# Surrogate-model predictions for possibly hypothetical materials (not calculations)

With ML-r2SCAN meta-GGA, we obtain for the Zr6MoO(1-12) surface (space group P-1) a work function Φ of 3.7 eV. Calculations on the (112) surface of LuIr2Si2 (space group I4/mmm) with ML-r2SCAN meta-GGA yield a work function Φ of 4.6 eV. With ML-r2SCAN+rVV10, we obtain for the Pt3CuAg5(001) surface (space group Cmcm) a work function Φ of 4.8 eV. With ML-r2SCAN meta-GGA, we obtain for the Zr2FeIn(001) surface (space group P4/mmm) a work function Φ of 4.0 eV. Calculations on the (010) surface of Ti3As (space group Cmcm) with ML-r2SCAN meta-GGA yield a work function Φ of 4.0 eV. With ML-r2SCAN meta-GGA, we obtain for the Ni7RhPt2(010) surface (space group P-1) a work function Φ of 4.8 eV. Calculations on the Ge3Ga2O(100) surface (space group P4132) with ML-r2SCAN meta-GGA yield a work function Φ of 4.6 eV. With ML-r2SCAN meta-GGA, we obtain for the Sc7In4NiW9C18(001) surface (space group P4mm) a work function Φ of 3.7 eV. Calculations on the ScMgGa(11-20) surface (space group P63/mmc) with ML-r2SCAN meta-GGA yield a work function Φ of 4.0 eV. Calculations on the AgGaZr2S4(001) surface (space group P2/m) with ML-r2SCAN meta-GGA yield a work function Φ of 4.0 eV. With ML-DFT-LDA, we obtain for the (10-1) surface of Bi3MgS6 (space group P21/m) a work function Φ of 5.5 eV. With ML-r2SCAN meta-GGA, we obtain for the Sr3MgPt3(041) surface (space group Cmcm) a work function Φ of 2.6 eV. Calculations on the SrPt2(10-11) surface (space group P6/mmm) with ML-r2SCAN+rVV10 yield a work function Φ of 3.7 eV. With ML-r2SCAN meta-GGA, we obtain for the FeCo2Ga4(201) surface (space group Cmmm) a work function Φ of 4.6 eV. With ML-r2SCAN meta-GGA, we obtain for the Lu4Ho9Si2Te11(212) surface (space group P42/mmc) a work function Φ of 3.2 eV. Calculations on the AgCd4O4(110) surface (space group I4/m) with ML-r2SCAN meta-GGA yield a work function Φ of 3.9 eV.